Compound  Space group  Method  me* [m0]
NpCl3  Cmcm  ML-r2SCAN+rVV10  17
K2 Nb3 O11 Sb1  P1̄, #2  ML-r²SCAN  2.2
Mg1 O6 Pt1 Te1  P2/m, #10  ML-r²SCAN  1.1
copper magnesium vanadium oxide CuMgV₂O₇  P1̄, #2  ML-r²SCAN  12
Li6GaP3  P-1  ML-r²SCAN  0.6
lanthanum copper fluoride LaCuF₅  C2/c, #15  ML-r²SCAN  22
Cl6 Mn4 O1  C2, #5  ML-r2SCAN+U  2.0
B4 O9 Rb2 Si1  C2, #5  ML-r²SCAN  0.6
rubidium indium arsenide Rb₆InAs₃  P1, #1  ML-r2SCAN+rVV10  0.22
CsYAgCl5  C2/c  ML-r2SCAN+rVV10  0.8
cesium rubidium thallium chloride CsRb₂TlCl₆  Cm, #8  ML-r2SCAN+rVV10  1.0
Br3 Cl1 H2 Y2  P3m1, #156  ML-r2SCAN+rVV10  1.9
Co5 O30 Te5 Ti3 Zr2  P1̄, #2  ML-r2SCAN+U  1.1
SrAlIrO5  P63mc  ML-r2SCAN+U  6
Cd1 S1 Se4 Zn4  R3m, #160  ML-r2SCAN+rVV10  0.14
Fr2NiN6  Fm-3m  ML-r²SCAN  2.3
lithium orthotantalate  I4/mmm, #139  ML-r²SCAN  0.5
F12 Na1 P1 Xe3  P2₁, #4  ML-r2SCAN+rVV10  3
ordered InSe₀.₇₅S₀.₂₅  R3m, #160  ML-r2SCAN+rVV10  0.16
Cu9O2Cl14  C2/m  ML-r2SCAN+rVV10  14
lithium zirconium titanium nitride Li₃Zr₄Ti₂N₉  P1̄, #2  ML-r²SCAN  0.6
Ba1 Ge2 O4  I4/mcm, #140  ML-r²SCAN  0.9
LiIrCoF6  P42nm  ML-r2SCAN+U  17
H15 In3 O1 S1 Si15  P1̄, #2  ML-r2SCAN+rVV10  0.9
H24 Li14 O6 Rb2  P1̄, #2  ML-r2SCAN+rVV10  1.1
Zn₃(AsO₄)₂·H₂O  C2/c, #15  ML-r²SCAN  0.4
Cd4 O3 S1  Pmn2₁, #31  ML-r2SCAN+rVV10  0.11
sodium lithium cadmium telluride NaLiCdTe₂  P3m1, #156  ML-r2SCAN+rVV10  0.16
cesium scandium tin bromide CsScSnBr₆  P312, #149  ML-r2SCAN+rVV10  16
tungsten bismuth oxide WBi₁₄O₂₄  P1, #1  ML-r²SCAN  1.3
Gd2Zn8H44C13O9  R-3  ML-r2SCAN+rVV10  1.1
potassium cerium copper bromide KCeCu₂Br₈  P1̄, #2  ML-r2SCAN+U  9